Compound, Symmetry, Theory, me* [mₑ]
N₁₂H₂₀O₄, P2₁, ML-r²SCAN+rVV10, 2.36
C₃H₄KP₃OS₃, P1̄, ML-r²SCAN+rVV10, 2.05
RbKCdO₂, P4/mmm, ML-DFT (r2SCAN), 0.47
Tc₂Pt₄S₃O₉, C2/c, ML-DFT (r2SCAN), 1.48
Y₂InAlS₅, Cmc2₁, ML-r²SCAN+rVV10, 0.83
C12H12NiN10O2, P21/c, ML-r²SCAN+rVV10, 7.6
Rb₄LaAg₂I₉Cl₈, P1, ML-r²SCAN+rVV10, 1.12
Ge₂₀H₂₀N₄O₆Se₂, P1̄, ML-r²SCAN+rVV10, 1.09